Note: every value here is a machine-learned estimate of the named method's result; none was calculated or measured. Some random noise has been added.

With estimated HSE06, the binding energy (energy released when two neutral defects form a neutral pair) for a pair of adjacent defects in hexagonal La2O3 comprising a single N atom replacing O and substitutional Mn on the La site is 1.8 eV.
Checked the estimated HSE06 neutral binding energy (referenced to the two isolated neutral defects, positive if pairing is favoured) for an interstitial Ag atom next to the Bi_S substitutional defect in bulk 2H-MoS2 and got 0.66 eV.
Using estimated HSE06, we find that the binding energy (drop in energy from two distant neutral defects to one neutral pair) for Re on the Te sublattice in the first coordination shell of a single C adatom in monolayer MoTe2 is 2.33 eV.
In estimated HSE06, the binding energy (neutral pair relative to its separate neutral parts, positive if bound) associated with the Pd_i defect and Br substituting for O on neighbouring sites in ZrSiO4 (I41/amd) is 0.58 eV.
Estimated binding energy (neutral pair relative to its separate neutral parts, positive if bound) for N on the O sublattice immediately neighbouring Cu substituting for In in In2O3 (estimated HSE06): 0.91 eV.
If estimated HSE06 is used for the Se-on-O substitution and the Cr-on-Be substitution in adjacent positions in the BeO lattice, the resulting neutral-pair binding energy is 0.8 eV.
Within the estimated HSE06 approximation, the binding energy (energy released when two neutral defects form a neutral pair) for the nearest-neighbour configuration of Co at an interstitial site and the Pt_i defect in Y2O3 (Ia-3) takes the value 1.7 eV.
Density functional theory with estimated HSE06 puts the neutral-state binding energy for a single Zn interstitial and substitutional Br on the O site in adjacent positions in the quartz-type GeO2 lattice at about -0.1 eV.
